These calculated values have been blurred a little, so none is exact.

The predicted ΔE_c (AgAlTe2 relative to MoSe2) for AgAlTe2(110) (I-42d) on a MoSe2(0001) (P63/mmc) substrate, using approximate r2SCAN+rVV10 with HSE06 band edges, is about 1.0 eV.
The approximate r²SCAN prediction for the (+/-) CTL above the VBM of the O–H complex (O_i–H_i) in beta-Ga2O3 is 1.49 eV.
Using approximate r²SCAN, we find that the segregation energy from bulk GaN for cadmium substituted for aluminum or gallium at the interface between Al0.25Ga0.75N and the GaN(0001) substrate (2.85×10¹⁴/cm²) is 0.1 eV.
The approximate r²SCAN max. E_TS over solute jumps for vacancy-mediated Mg diffusion on the Ga sublattice in GaSb (q=-4) (remark: The guest and the vacancy have formal charges of one sign, so they may repel, and be kept together only by the definition; In r2SCAN a form with the empty site further from the guest, or the host further rearranged, lies up to 0.1 eV below the lowest compact form; The r2SCAN search in 128 sites also met a path whose top is at only about 1.6 eV) is about 0.98 eV.
With approximate PBE0, the (5+/4+) CTL above the VBM for a N-on-O substitution (N_O) in A-La2O3 (remark: the host may rearrange around N_O(+5); N_O(+5) may not be converged; N_O(+4) may not be converged) is about 1.24 eV.
The max. E_TS over solute jumps obtained with approximate HSE06 for vacancy-mediated S diffusion on the O sublattice in polar orthorhombic HfO2 (q=0) (remark: At the highest saddle the closed shell isn't the lowest electronic state) is about 1.94 eV.
Here the max. E_TS over solute jumps for vacancy-mediated S diffusion on the Si sublattice in 4H-SiC (q=-2) is given by approximate HSE06 as about 4.34 eV.
Approximate r²SCAN predicts the migration energy barrier along the [0 0 1] direction for Ta migration by the interstitial mechanism in Si2N2O (Cmc21, orthorhombic, charge +2, unpaired electrons: 3) to be 1.3 eV.
The approximate HSE06 + SOC functional places the ΔE_v (Al0.875Ga0.125As0.6875P0.3125 relative to In0.375Ga0.625P) for Al0.875Ga0.125As0.6875P0.3125/Ga0.625In0.375P, coherently strained to (110)-oriented GaAs at about -0.03 eV.
Checked the approximate HSE06 E_b ((Zr_Si–O_i)^{•} formed from Zr_Si^{×} + O_i^{•}, positive if bound) for the O–Zr complex (O_i–Zr_Si) in α-quartz SiO2 and got about 0.85 eV.
We report the approximate r²SCAN migration energy barrier along the [0 0 1] direction for B_i diffusion in polar orthorhombic HfO2 (q=+3) as 0.60 eV.
We consider BN(0001) (P63/mmc) on a PtO2(010) (Pnnm) substrate, for which the approximate r2SCAN+rVV10 with HSE06 band edges ΔE_v (BN relative to PtO2) is 0.8 eV.
Approximate HSE06 | vacancy-mediated Ge diffusion on the Si sublattice in 3C-SiC (q=0, unpaired electrons: 2) | max. E_TS over solute jumps | 5.27 eV
Approximate r2SCAN (Ansatz, on VASP's structure, spin orbit: False) | Sb for Si in plane 5 (site 1, with 4 Si as neighbours) at a contact of amorphous Pt0.50Si0.50 on Si, sample 1 | segregation energy relative to the bulk | -0.5 eV
In the case of a N-on-O substitution (N_O) in HfSiO4 (I41/amd, No. 141), the acceptor ionization energy (0/-) from approximate PBE0 is 3.3 eV.
Method: approximate HSE06 + SOC; property: ΔE_v (Si0.625Ge0.375 relative to Si); structure: Si0.625Ge0.375/Si on Si0.25Ge0.75(001); value: 0.23 eV.
